Machine-learning estimates, not calculations

When a film of PdAs2 (110) (Pa-3) on ThSe (100) (Fm-3m) is calculated with estimated r2SCAN+rVV10, the ideal work of separation is 1.86 J m⁻². We ran estimated r2SCAN+rVV10 on a film of Ag (001) on Ca-terminated CaZrO3 (010) (remark: this method failed a lab check: a work of adhesion's change between two substrates) and found that its ideal work of separation is 0.81 J m⁻².